crystal & space group & theory & remark & result \\
\hline
Na$_4$In$_2$Se$_5$S & P2$_1$/c, monoclinic & ML-r2SCAN+rVV10 & - & static dielectric constant 11 \\
a-Al$_2$O$_3$ covered by crystalline W$_3$IrC$_4$ & - & ML-DFT (r2SCAN) & a learned potential made the glass & unrelaxed work of separation 1.2 J/m² \\
Ba3NbV2O9 & Cm & ML-r2SCAN+U & - & shear modulus 91 GPa \\
CuInSe$_2$(110) grown on Ba$_2$TiO$_4$(10$\bar{1}$) & - & ML-r2SCAN+rVV10 with HSE06 band edges & - & valence offset (film less substrate) 2.6 eV \\